Machine-learning estimates, not calculations

| Crystal | Theory | Ideal work of separation (W_sep) [J/m2] |
|---|---|---|
| Im-3m Na(110) on P63/mmc Hf(10-11) | surrogate r2SCAN+rVV10 | 1.19 |
| Co (111) [Fm-3m] grown on ZrC (100) [Fm-3m] | surrogate r2SCAN+rVV10 | 2.89 |